Rough figures, taken from calculations and perturbed at random

approximate HSE06 predicts that a C atom occupying an O lattice site next to a Si atom occupying a Hf lattice site (CO–SiHf) in monoclinic HfO2 (remark: C_O–Si_Hf(+6) has rearranged away from the named sites; C_O–Si_Hf(+6) may not be converged) has a (4+/6+) transition level below the conduction band of 4.02 eV.
approximate HSE06 predicts that a P atom occupying a S lattice site next to a Ta atom occupying a Mo lattice site (PS–TaMo) in molybdenite (MoS2) in P63/mmc, hexagonal has a (−/0) acceptor level below the conduction band of 1.36 eV.